ML-r²SCAN gives Co2 Ir7 Mg8 Zn2 [P6$_{3}$/mmc] an unscreened intraband plasma energy of 3.1 eV.
ML-r²SCAN gives AlP2Pd2S2 [R3] an unscreened intraband plasma energy of 2.3 eV.
ML-r²SCAN gives V4GaAgSn2Rh4 [P3m1] an unscreened intraband plasma energy of 2.0 eV.
ML-r²SCAN predicts that Ca1 Pd1 Re1 [P$\bar{6}$2m] has an unscreened intraband plasma energy of 3.4 eV.
ML-r²SCAN predicts that Mg2 Pd1 Zn1 [P4/mmm] has an unscreened intraband plasma energy of 7.6 eV.
ML-r²SCAN predicts that Ga3 Hf2 P3 Ti4 [Cmcm] has an unscreened intraband plasma energy of 2.6 eV.
ML-r2SCAN+rVV10 gives Ag1 Au2 Se4 Si1 [I$\bar{4}$2m] an unscreened intraband plasma energy of 2.4 eV.
ML-r²SCAN gives Ag2 Cu2 La1 Zn2 [R3m] an unscreened intraband plasma energy of 5.0 eV.